Neural-network predictions for possibly hypothetical materials (not calculations):

Q: What does ML-r2SCAN+U give for BaGaO4 (P21/c)?
A: The vibrational free energy (100 K) is 56.7 meV/atom.

Q: What does ML-r2SCAN meta-GGA give for CuTi4C2O (P-6m2)?
A: The states at Fermi level is 0.565 per eV per atom.

Task: estimate the ML-r2SCAN+rVV10 result for Al (001) bonded to TiSi (110) (remark: this method failed a lab check).
Answer: contact angle 26 degrees

Q: What does ML-r2SCAN+rVV10 give for Sn2AgLaSe4 (P2/m)?
A: The estimated least direct gap with spin-orbit coupling is 0.79 eV.

Q: What does ML-HSE06 hybrid DFT give for In5Zn3As3Se3S3 (P-1)?
A: The refractive index is 2.69.

Task: estimate the ML-r2SCAN+rVV10 shifted to the HSE06 gap result for ScYBa3Te6 (R-3c).
Answer: refractive index at 589 nm 3.21

Task: estimate the ML-r2SCAN with HSE06 band edges result for the phosphorus vacancy (VP) in HgCaSrP2 (Cmc21) (remark: further charges may be stable).
Answer: transition level below conduction band (0/-1) 0.13 eV

Q: What does ML-r2SCAN meta-GGA give for Sn2CoWY2C (Cm)?
A: The transverse sound speed is 2.52 km/s.

Q: What does ML-r2SCAN meta-GGA give for RhNi2Sc8 (Cmm2)?
A: The volume is 20.0 Å³/atom.

Q: What does ML-r2SCAN meta-GGA give for GaCuPdBa (R3m)?
A: The daylight through a 10 nm film is 50.0 %.

Task: estimate the ML-r2SCAN meta-GGA result for Mo2AgNa3O8 (P-3m1).
Answer: hole mass (in the ab plane) 10.4 m_e

Task: estimate the ML-r2SCAN meta-GGA result for Zn8Fe12Mg3B6 (Fm-3m).
Answer: largest atomic moment 2.55 μB

Task: estimate the ML-r2SCAN meta-GGA result for Sn8ZnMg2La5Ge6 (P2/m).
Answer: interband ε2 (1.5 eV) 31.5

Task: estimate the ML-r2SCAN meta-GGA result for Ba5Pd2O9 (C2/c) (at 300 K).
Answer: frequency below which heat is carried (50%) 42.5 cm-1

Task: estimate the ML-r2SCAN meta-GGA result for Cu9Mg3La2 (C222).
Answer: reflectance (633 nm) 65.0 %

Q: What does ML-r2SCAN+rVV10 and r2SCAN give for BaCaMgSb2 (Cmc21)?
A: The mean longitudinal polar phonon is 19.5 meV.